Predictions of a model fitted to DFT for known or invented materials (not first-principles results)

With ML-r²SCAN, we obtain for a-Co55Ni12Ta15Zr18 (remark: a learned potential made the glass) a formation energy E_f of -0.05 eV per atom.
Calculations on the (0001) surface of Sr2Pt2Ge [R-3m] with ML-RPBE yield a ΔE_H (RPBE) of -0.44 eV.
With ML-r²SCAN, we obtain for the (100) facet of CrNiCa [Pnma] a workfunction of 2.58 eV.
With ML-r²SCAN+rVV10, we obtain for C25H32F6NO2SiRu [P1] an effective mass of electrons of 21.4 m₀.
Calculations on In9CdVW5O32 [P2] with ML-PBEsol yield a G-modulus of 62 GPa.
With ML-r²SCAN, we obtain for Mg4Al2In3Ga3Au [Cmmm] a Drude plasma energy ħΩ_p of 6.34 eV.
With ML-r²SCAN, we obtain for Cu3VS4 [P-43m] (remark: without LO-TO splitting) a highest optical phonon frequency at Γ of 446 cm-1.
With ML-PBEsol, we obtain for La2MgInN [P4/mmm] a bulk resistivity at room temperature of 54 micro-ohm cm.
With ML-r²SCAN, we obtain for ScTaRu2Bi2 [P1] a static dielectric constant κ of 34.8.
Calculations on Sn15V2Mo31O128 [R3] with ML-r²SCAN yield an estimated energy band gap of 2.89 eV.
Calculations on Au(111) on a Sc2O3(110) substrate with ML-r²SCAN+rVV10 with HSE06 band edges yield an Ec − EF at the interface of 3.21 eV.
Calculations on Nb2NiPd [P4/mmm] with ML-r²SCAN yield a Drude plasma energy ħΩ_p of 6.25 eV.
Calculations on the Al_C defect in SiC [P3m1] (at the defect's most favorable μ limit) with ML-r²SCAN with HSE06 band edges (remark: further charges may be stable) yield a defect formation energy at mid-gap of 7.36 eV.
With ML-r²SCAN+U+rVV10, we obtain for BaCo2F6 [P63/mcm] an effective mass of electrons of 24.9 m₀.
With ML-HSE06 with spin–orbit coupling, we obtain for the InGaAs (In content 81.25%)/InAs interface, (001) orientation, at the in-plane lattice constant of GaSb (remark: this method failed a lab check) a conduction band offset of InAs with respect to In0.8125Ga0.1875As of 0.00 eV.
Calculations on the KI(100) [Fm-3m]/Ga2O3(01-12) [R-3c] interface with ML-r²SCAN+rVV10 with HSE06 band edges yield a valence band offset of KI with respect to Ga2O3 of 1.13 eV.